Machine-learning estimates, not calculations

{"compound": "IrO2(110) deposited on Bi2Ru2O7(100)", "method": "estimated r²SCAN+rVV10", "W_sep [J m⁻²]": 1.7}
{"compound": "HfTe5(010) deposited on La2O2S(0001)", "method": "estimated r²SCAN+rVV10", "remark": "this method failed a lab check: work of separation", "W_sep [J m⁻²]": 0.3}
{"compound": "P4/mmm MnPd(110) on Pnma BaCl2(001)", "method": "estimated r²SCAN+rVV10", "remark": "this method failed a lab check: work of separation", "W_sep [J m⁻²]": 0.6}
{"compound": "FeB(110) deposited on Hf(0001)", "method": "estimated r²SCAN+rVV10", "W_sep [J m⁻²]": 4}
{"compound": "ZrMo2O8(20-1) deposited on CaI2(0001)", "method": "estimated r²SCAN+rVV10", "W_sep [J m⁻²]": 0.3}
{"compound": "Be(0001)/rock salt-type CaO(001)", "method": "estimated r²SCAN+rVV10", "remark": "this method failed a lab check: a work of adhesion's change between two substrates", "W_sep [J m⁻²]": 0.7}
{"compound": "VFeSb(100) deposited on MgAl2O4(100)", "method": "estimated r²SCAN+rVV10", "W_sep [J m⁻²]": 1.9}
{"compound": "ZrTe3(001) deposited on HfTe2(0001)", "method": "estimated r²SCAN+rVV10", "W_sep [J m⁻²]": 0.3}